Calculated results with some random noise added

We ran approximate HSE06 hybrid DFT on a Ge atom occupying a Zr lattice site adjacent to a Hf atom occupying a Zr lattice site in monoclinic zirconium oxide in P21/c and found that its binding energy (positive if they attract) (between neutral defects) is -0.24 eV.

We ran approximate HSE06 hybrid DFT on a C atom occupying an O lattice site adjacent to a Mg atom occupying a Hf lattice site in o-hafnium dioxide in Pca21 (remark: the host may rearrange around C_O(+4)) and found that its binding energy (positive if they attract) (C_O(+4) + Mg_Hf(-2) → C_O–Mg_Hf(+2)) is 3.28 eV.

When an Al atom occupying an In lattice site adjacent to an Al atom occupying an In lattice site in cubic indium sesquioxide is calculated with approximate HSE06 hybrid DFT, the binding energy (positive if they attract) (between neutral defects) is -0.31 eV.

We ran approximate HSE06 hybrid DFT on a S atom occupying an O lattice site adjacent to F in an interstitial position in α-quartz silicon(IV) oxide (remark: S_O–F_i(+3) can rearrange into a lower defect; S_O–F_i(+3) may not be converged; the host may rearrange around S_O–F_i(+3); S_O(+2) may not be converged; the host may rearrange around S_O(+2); F_i(+1) can rearrange into a lower defect; F_i can rearrange into a lower defect) and found that its binding energy (positive if they attract) (Fermi level at the valence band's top) is 2.07 eV.

When a N atom occupying a C lattice site adjacent to an O atom occupying a C lattice site in 3C-carborundum is calculated with approximate HSE06 hybrid DFT, the binding energy (positive if they attract) (N_C(+1) + O_C(+1) → N_C–O_C(+2)) is -0.61 eV.